Compound  Space group  System  Method  Remark  Result
Ir(111) on LiYF4(101) (scheelite structure)  -  -  ML-r2SCAN+rVV10  this method failed a lab check  interface separation energy 0.49 J/m²
TaO2(100) [P42/mnm] on a C(111) [Fd-3m] substrate, fit 3  -  -  ML-r2SCAN+rVV10 with HSE06 band edges  this method failed a lab check  n-SBH 4.13 eV
GeO(C2O4)  C2/c  -  ML-r2SCAN+rVV10  -  predicted energy gap 3.35 eV
amorphous Si17Al40As17Se26  -  -  ML-r2SCAN+rVV10  a learned potential made the glass  ΔE_f -0.45 eV/atom
NaNbO3/Ba0.5Sr0.5TiO3, coherently strained to (001)-oriented Ba0.5Sr0.5ZrO3  -  -  an ML model of a dielectric-dependent hybrid + spin-orbit coupling  this method failed a lab check  conduction band offset ΔE_c (positive if lower in NaNbO3) 0.24 eV
(111)-oriented Pd8SnSb2 surface  C2/m, monoclinic  -  ML-r2SCAN  -  surface energy σ 1.18 J/m²
Fm-3m SrF2(111) on P3121 Te(10-10)  -  -  ML-r2SCAN+rVV10 with HSE06 band edges  -  valence band offset ΔE_v (positive if lower in Te) -4.76 eV
amorphous Y0.6Hf0.4O1.7 deposited on 4H-SiC  -  -  ML-r2SCAN with hybrid band edges  a learned potential made the glass; this method failed a lab check  CBO (Y0.6Hf0.4O1.7 relative to 4H-SiC) 0.36 eV
ThMo6O3Te5  P1, triclinic  -  ML-r2SCAN+rVV10  -  B_0 75 GPa
(102)-oriented Hf2TiGe2Te4Se surface  P4mm, tetragonal  -  ML-r2SCAN+rVV10  -  vacuum work function 4.57 eV
PbSn2GeTe4  R3m, rhombohedral  -  ML-HSE06 with spin-orbit coupling  -  predicted energy gap 0.26 eV
Ti3TlPdF14  C2/m, monoclinic  -  ML-HSE06  -  predicted energy gap 2.76 eV
Sc12V8C19  R3m, rhombohedral  scandium–vanadium anti-site defect pair, charge: 0  ML-r2SCAN  -  energy cost of swapping two nearby atoms 1.19 eV
(001)-oriented Zn2SeS surface  P21/m, monoclinic  -  ML-r2SCAN+rVV10  -  IP 6.00 eV
Cmcm YBO3(100) on P42/mmc PtS(101)  -  -  ML-r2SCAN+rVV10  this method failed a lab check  work of separation per unit area 1.04 J/m²
ZrMoMn  Imma, orthorhombic  -  ML-r2SCAN  -  predicted energy gap 0.00 eV
Y3Pd3Ga2  Cmcm, orthorhombic  -  ML-r2SCAN  -  predicted energy gap 0.00 eV
SrCoIn5  P4/mmm, tetragonal  -  ML-r2SCAN  -  free-carrier plasma frequency 3.77 eV
Ge13C2  R-3m, rhombohedral  neutral missing germanium atom (v_{Ge}), Ge-rich growth conditions  ML-r2SCAN  -  formation energy 1.90 eV
Mg8Nb16Fe7Sn  I4/mmm, tetragonal  -  ML-r2SCAN  -  predicted energy gap 0.00 eV
monolayer TiS3 on Zn(0001)  -  -  ML-r2SCAN+rVV10 with HSE06 band edges  this method failed a lab check  n-SBH 0.22 eV
Ba5Y12Sc8Se25  Pm, monoclinic  -  ML-r2SCAN  -  heat of formation -1.98 eV/atom
(132)-oriented Ba2Au3Zn surface  Imm2, orthorhombic  -  ML-r2SCAN+rVV10  -  vacuum work function 2.80 eV
RhZnSc2  P63/mmc, hexagonal  -  ML-r2SCAN  -  heat of formation -0.68 eV/atom
In0.9375Ga0.0625As/In0.5Al0.4375Ga0.0625As0.875Sb0.125, coherently strained to (001)-oriented InP  -  -  ML-HSE06 + spin-orbit coupling  this method failed a lab check  conduction band offset ΔE_c (positive if lower in In0.9375Ga0.0625As) 0.60 eV
Ta3TeBr7 (2L)  -  -  ML-r2SCAN+rVV10  this method failed a lab check  separation energy per unit area 0.251 J/m²
β-Al0.75In0.5Ga0.75O3/β-Al0.25Ga1.75O3, coherently strained to (−201)-oriented β-In0.5Ga1.5O3  -  -  an ML model of a dielectric-dependent hybrid + spin-orbit coupling  this method failed a lab check  valence band offset ΔE_v (positive if lower in β-Al0.25Ga1.75O3) 0.12 eV
Mn4Bi  I4/m  -  ML-r2SCAN  -  shear modulus μ 28.2 GPa
amorphous Hf0.6Sc0.4O1.8 deposited on GaN  -  -  ML-r2SCAN with hybrid band edges  a learned potential made the glass; this method failed a lab check  CBO (Hf0.6Sc0.4O1.8 relative to GaN) 1.82 eV
bilayer NbV2Te2  -  -  ML-r2SCAN+rVV10  this method failed a lab check  separation energy per unit area 0.381 J/m²
monolayer Sb2Te3 on Bi(01-12)  -  -  ML-r2SCAN+rVV10 with HSE06 band edges  this method failed a lab check  n-SBH -0.15 eV
(001)-oriented ZnIn surface  P4/nmm, tetragonal  -  ML-r2SCAN+rVV10  -  vacuum work function 4.20 eV